Ba2CuBi6 (space group #164)
functional: ML-r²SCAN+rVV10
remark: probably metallic, and in good metals electrons carry most of the heat
minimum lattice thermal conductivity: 0.254 W m-1 K-1

Y2RuCo4 (space group P4/nmm)
functional: ML-r²SCAN
remark: probably metallic, and in good metals electrons carry most of the heat
minimum lattice thermal conductivity: 0.799 W m-1 K-1

NdPO4 (space group P21/c)
functional: ML-r²SCAN
minimum lattice thermal conductivity: 1.34 W m-1 K-1

SrSnSb2 (space group #140)
functional: ML-r²SCAN+rVV10
remark: probably metallic, and in good metals electrons carry most of the heat
minimum lattice thermal conductivity: 0.395 W m-1 K-1

Ca3PaIn4Pd8 (space group P21/c)
functional: ML-r²SCAN
remark: probably metallic, and in good metals electrons carry most of the heat
minimum lattice thermal conductivity: 0.573 W m-1 K-1

La2Ir3ZnSb4 (space group #115)
functional: ML-r²SCAN
remark: probably metallic, and in good metals electrons carry most of the heat
minimum lattice thermal conductivity: 0.524 W m-1 K-1

RbH2PO4 (space group P21)
functional: ML-r²SCAN
minimum lattice thermal conductivity: 0.793 W m-1 K-1

VBe2B4 (space group #71)
functional: ML-r²SCAN
remark: probably metallic, and in good metals electrons carry most of the heat
minimum lattice thermal conductivity: 3.10 W m-1 K-1

Hf3Cr2NiN4O2 (space group #123)
functional: ML-r²SCAN
remark: probably metallic, and in good metals electrons carry most of the heat
minimum lattice thermal conductivity: 1.56 W m-1 K-1

La4CaMgAl5 (space group #187)
functional: ML-r²SCAN
remark: probably metallic, and in good metals electrons carry most of the heat
minimum lattice thermal conductivity: 0.612 W m-1 K-1

Sc3V18B18C (space group Cccm)
functional: ML-r²SCAN
remark: probably metallic, and in good metals electrons carry most of the heat
minimum lattice thermal conductivity: 2.68 W m-1 K-1

La2Bi7Pd4Pt5 (space group #38)
functional: ML-r²SCAN+rVV10
remark: probably metallic, and in good metals electrons carry most of the heat
minimum lattice thermal conductivity: 0.429 W m-1 K-1

Fe3GeB8 (space group #191)
functional: ML-r²SCAN
remark: probably metallic, and in good metals electrons carry most of the heat
minimum lattice thermal conductivity: 2.50 W m-1 K-1

Y10Ga3Sb3 (space group #189)
functional: ML-r²SCAN
remark: probably metallic, and in good metals electrons carry most of the heat
minimum lattice thermal conductivity: 0.656 W m-1 K-1

Sr2CuSnO5 (space group #36)
functional: ML-r²SCAN
minimum lattice thermal conductivity: 1.08 W m-1 K-1

Nb5Al3 (space group #140)
functional: ML-r²SCAN
remark: probably metallic, and in good metals electrons carry most of the heat
minimum lattice thermal conductivity: 1.08 W m-1 K-1